Estimated by a model fitted to DFT

surrogate DFT-HSE06 gives the silicon-cobalt pair (Si(O)–Co(i)) in monoclinic hafnia (space group #14) a pairing energy (Fermi level at the host's own trapped hole's level, positive means attraction) of -3.23 eV.
ML-estimated DFT-HSE06 predicts that the nickel-nickel pair (Ni(i)–Ni(i)) in corundum (aluminum oxide) has a pairing energy ((Ni(i)-Ni(i))[-2] formed from Ni(i)[-1] + Ni(i)[-1], positive means attraction) of 0.87 eV.